Properties predicted by machine learning (not first-principles results)

Within ML-r²SCAN, In4Ni2RhZn [R-3m] is found to have an estimated electronic band gap of 0.0 eV.
Within ML-RPBE, the (010) facet of FeO [Pmmn] is found to have a DFT-RPBE adsorption energy E_ads of H of 0.2 eV.
P21/m titanium trisulfide (001) grown on F-43m zinc selenide (110) was studied in ML-r2SCAN+rVV10 (remark: this method failed a lab check), where its separation work equals 0.3 J/m^2.
amorphous Ge4Si33Te5Se58 (at.%) was studied in ML-r2SCAN+rVV10 (remark: a learned potential made the glass), where its formation energy equals -0.3 eV/atom.
the lead hafnate–calcium stannate heterointerface grown on SrHf0.25Ti0.75O3(001) was studied in an ML model of a dielectric-dependent hybrid with spin–orbit coupling (remark: this method failed a lab check), where its conduction band offset of CaSnO3 with respect to PbHfO3 equals 0.1 eV.
Within ML-r²SCAN, W2As4Te3Se [Pm] is found to have a G-modulus of 20 GPa.
Within ML-r2SCAN with HSE06 band edges, O vacancy in TiGe2O6 [C2/c] (remark: further charges may be stable) is found to have an ε(0/-) − Ev of 4.0 eV.
Within ML-r²SCAN, the pentatitanium trisilicide/α-Ga2O3(0001) contact is found to have an energy per unit interface area of -2.9 J/m^2.
The (130) facet of BaNiIn2 [Cmcm] was studied in ML-r²SCAN, where its E_vac − EF equals 3.2 eV.
Within ML-r²SCAN, Ni and Cu on each other's sites in Mg6CuNi3Pd4 [Fmm2] (charge: 0) is found to have an E_f (close antisite pair) of -0.1 eV.
the Y5Si3/gallium antimonide (100) contact was studied in ML-r²SCAN, where its energy per unit interface area equals -0.6 J/m^2.
Within ML-r²SCAN, Zr2SiIr [Amm2] is found to have a ħω_p of 3.9 eV.
Ru2MoSi [P4/mmm] was studied in ML-r²SCAN, where its estimated electronic band gap equals 0.0 eV.
Y2Co6B [R3m] was studied in ML-r²SCAN, where its bulk modulus B0 equals 138 GPa.
C5H7N5O6 [P-1] was studied in ML-r2SCAN+rVV10, where its ΔHf equals -0.4 eV/atom.
Within ML-r²SCAN, BaSrMo2O8 [I-4m2] is found to have a κL (avg., isotopically pure, 300 K, r2SCAN-BTE) of 2.2 W/mK.
In15B2As15Se62F2 [P1] was studied in ML-r2SCAN+rVV10, where its estimated electronic band gap equals 1.2 eV.
Within ML-r2SCAN+rVV10, Ba3Sr2As3 [P63/mcm] is found to have an estimated electronic band gap of 0.0 eV.
Within ML-r2SCAN+rVV10, R32 nickel subsulfide (10-11) grown on Im-3m iron(100) (remark: this method failed a lab check) is found to have a separation work of 2.8 J/m^2.
Within ML-r2SCAN+rVV10, Cmcm YSi(010) on R-3m RbLaS2(10-14) (remark: this method failed a lab check) is found to have a separation work of 0.8 J/m^2.
an amorphous Al0.6Zr0.4O1.7/1L-MoS2 stack was studied in ML-r2SCAN with hybrid band edges (remark: a learned potential made the glass; this method failed a lab check), where its conduction-band offset ΔEc (Al0.6Zr0.4O1.7 minus MoS2) equals 2.2 eV.
Na3LiNp2S6 [C2/m] was studied in ML-HSE06, where its G-modulus equals 25 GPa.
the In0.625Al0.375As0.625Sb0.375–Hg0.3125Cd0.5Mg0.1875S0.875Se0.125 heterointerface grown on InAs(110) was studied in ML-HSE06 with spin–orbit coupling (remark: this method failed a lab check), where its conduction band offset of Hg0.3125Cd0.5Mg0.1875S0.875Se0.125 with respect to In0.625Al0.375As0.625Sb0.375 equals -0.6 eV.
Within ML-r²SCAN, Ba2Sc2Se5 [Pnma] (at T = 300 K) is found to have a kL (no isotope scattering) of 1.2 W/mK.